# ML estimates for possibly hypothetical materials (not calculations)

According to ML-DFT-r2SCAN, tetragonal ZnIn2Se4 (I-42m) has a hole mass of 0.68 m_e.
According to ML-r2SCAN+U+rVV10, monoclinic RbK2PuBr6 (P21/c) has a hole mass of 35 m_e.
According to ML-DFT-r2SCAN, triclinic SrZnSnSe4 (P-1) has a hole mass of 0.89 m_e.
At the ML-DFT-r2SCAN level, triclinic Cs4Pa14SnMo7O46 (P1) shows a hole mass of 14.8 m_e.
According to ML-DFT-r2SCAN, tetragonal P2CuAuH6 (I4/mmm) has a hole mass of 0.62 m_e.
At the ML-DFT-r2SCAN level, monoclinic Sr2CaFe6N6 (Cc) shows a hole mass of 2.91 m_e.
According to ML-DFT-r2SCAN, Ba4Zr3Sc8Ge9O40 (R3m) has a hole mass of 6.8 m_e.
At the ML-r2SCAN+rVV10 level, cubic Ba8Cu8Se9S3 (Pm-3m) shows a hole mass of 0.97 m_e.
According to ML-r2SCAN+rVV10, tetragonal Cu2CrSe4 (P-42m) has a hole mass of 0.82 m_e.
According to ML-DFT-r2SCAN, monoclinic K2Mg2SO6 (C2/m) has a hole mass of 3.6 m_e.
At the ML-DFT-r2SCAN level, LiRaPO4 (P21/c) shows a hole mass of 5.9 m_e.
According to ML-r2SCAN+rVV10, hexagonal Zr2I3Br3 (P-62m) has a hole mass of 0.35 m_e.